Estimated by a model fitted to DFT

[ML-estimated r²SCAN+rVV10] RbLaSe2(10-14) on top of rhombohedral BaTiO3(11-20): work of separation = 0.6 J m⁻²
[ML-estimated r²SCAN+rVV10] Fm-3m YH2(111) on Cmcm HfGe2(010): work of separation = 2.2 J m⁻²
[ML-estimated r²SCAN+rVV10] RuAl(100) on top of TiAl3(001): work of separation = 5.6 J m⁻²
[ML-estimated r²SCAN+rVV10] WN(10-10) on top of TlInTe2(100) (remark: this method failed a lab check: work of separation): work of separation = 0.4 J m⁻²
[ML-estimated r²SCAN+rVV10] Ag(111) on RhSi(110) (FeSi structure) (remark: this method has passed no lab check, and failed one on pairs that react): work of separation = 2.2 J m⁻²
[ML-estimated r²SCAN+rVV10] R-3m RbSmO2(10-14) on Pnma SrH2(100): work of separation = 0.8 J m⁻²
[ML-estimated r²SCAN+rVV10] P-43m Cu3TaTe4(100) on I4/mmm Ba2PbO4(001): work of separation = 0.8 J m⁻²
[ML-estimated r²SCAN+rVV10] Pmmn Ag3Sn(001) on Cmc21 Si2N2O(010) (remark: this method failed a lab check: work of separation): work of separation = 1.3 J m⁻²